Estimates from a network trained on simulations for real and hypothetical materials (not simulated directly).

1. Ti in Ru at 550 K: ML-r2SCAN free energy of solute segregation to grain boundaries -0.28 eV
2. solid solution of magnesium in copper at a temperature of 700 K: ML-r2SCAN free energy of solute segregation to grain boundaries -0.45 eV
3. solid solution of barium in copper at a temperature of 450 K: ML-r2SCAN free energy of solute segregation to grain boundaries -2.33 eV
4. H in Ti at 800 K: ML-r2SCAN free energy of solute segregation to grain boundaries 0.01 eV
5. solid solution of tin in copper at a temperature of 450 K: ML-r2SCAN free energy of solute segregation to grain boundaries -0.63 eV
6. solid solution of manganese in iridium at a temperature of 750 K: ML-r2SCAN free energy of solute segregation to grain boundaries -0.15 eV
7. solid solution of arsenic in aluminum at a temperature of 700 K: ML-r2SCAN free energy of solute segregation to grain boundaries -0.47 eV
8. solid solution of rhenium in tungsten at a temperature of 600 K: ML-r2SCAN free energy of solute segregation to grain boundaries -0.57 eV
9. Ga in Ag at 750 K: ML-r2SCAN free energy of solute segregation to grain boundaries -0.19 eV
10. solid solution of bismuth in cobalt at a temperature of 750 K: ML-r2SCAN free energy of solute segregation to grain boundaries -1.05 eV
11. solid solution of rhodium in copper at a temperature of 450 K: ML-r2SCAN free energy of solute segregation to grain boundaries -0.13 eV
12. B in Al at 700 K: ML-r2SCAN free energy of solute segregation to grain boundaries -0.78 eV
13. solid solution of bromine in tantalum at a temperature of 900 K: ML-r2SCAN free energy of solute segregation to grain boundaries -1.52 eV
14. solid solution of bromine in gold at a temperature of 650 K: ML-r2SCAN free energy of solute segregation to grain boundaries -0.55 eV
15. H impurity in HCP Co at T = 750 K: ML-r2SCAN free energy of solute segregation to grain boundaries -0.17 eV
16. Ca impurity in HCP Co at T = 750 K: ML-r2SCAN free energy of solute segregation to grain boundaries -1.35 eV
17. Sr in Ru at 550 K: ML-r2SCAN free energy of solute segregation to grain boundaries -1.68 eV
18. solid solution of hafnium in copper at a temperature of 900 K: ML-r2SCAN free energy of solute segregation to grain boundaries -0.82 eV
19. solid solution of palladium in rhodium at a temperature of 750 K: ML-r2SCAN free energy of solute segregation to grain boundaries -0.24 eV
20. Mg in Co at 600 K: ML-r2SCAN free energy of solute segregation to grain boundaries -0.53 eV
21. solid solution of calcium in nickel at a temperature of 600 K: ML-r2SCAN free energy of solute segregation to grain boundaries -1.62 eV
22. solid solution of molybdenum in palladium at a temperature of 450 K: ML-r2SCAN free energy of solute segregation to grain boundaries -0.19 eV
23. solid solution of gallium in copper at a temperature of 500 K: ML-r2SCAN free energy of solute segregation to grain boundaries -0.23 eV
24. solid solution of bismuth in cobalt at a temperature of 900 K: ML-r2SCAN free energy of solute segregation to grain boundaries -1.05 eV